Rough figures, taken from calculations and perturbed at random

Formula & System & Theory & Acceptor level (0/−) above Ev [eV] \\
\hline
m-hafnium oxide & pair made of Sc incorporated on the Hf sublattice and Nb incorporated on the Hf sublattice & approximate HSE & 4.05 \\